Task: estimate the ML-r2SCAN+rVV10 result for P2H5Cu2N5O5S (space group P21/c, No. 14).
Answer: mean electron effective mass 11.4 electron masses

Q: What does ML-DFT (r2SCAN) give for PSmSe4 (space group P2/m, No. 10)?
A: The mean electron effective mass is 0.45 electron masses.

Q: What does ML-DFT (r2SCAN) give for nickel vanadium oxide (NiVO3) (space group R-3, No. 148)?
A: The mean electron effective mass is 7.6 electron masses.

Task: estimate the ML-r2SCAN+U result for V2(PO4)3 (space group Pmn21).
Answer: mean electron effective mass 9.1 electron masses

Q: What does ML-DFT (r2SCAN) give for sodium lithium cadmium chloride (Na3Li3CdCl8) (space group R-3m, No. 166)?
A: The mean electron effective mass is 0.59 electron masses.

Q: What does ML-r2SCAN+U give for Nd8Cr7SbO24 (space group P-1)?
A: The mean electron effective mass is 2.50 electron masses.

Task: estimate the ML-r2SCAN+rVV10 result for C5H7Cl2NO2 (space group P21/c, No. 14).
Answer: mean electron effective mass 5.4 electron masses

Task: estimate the ML-r2SCAN+rVV10 result for As3H8C8BrClO3 (space group P4/m, No. 83).
Answer: mean electron effective mass 2.9 electron masses

Q: What does ML-r2SCAN+U give for Li2Al2Zn3Ni3O16 (space group R-3m)?
A: The mean electron effective mass is 2.24 electron masses.

Task: estimate the ML-r2SCAN+rVV10 result for C15H10ClNO (space group P-1, No. 2).
Answer: mean electron effective mass 6.1 electron masses

Q: What does ML-DFT (r2SCAN) give for zirconium barium fluoride (ZrBaF6) (space group Fm-3m, No. 225)?
A: The mean electron effective mass is 2.9 electron masses.

Task: estimate the ML-HSE06 with spin-orbit coupling where it matters, over all directions result for CH7N5O3 (space group P-1, No. 2).
Answer: mean electron effective mass 7.3 electron masses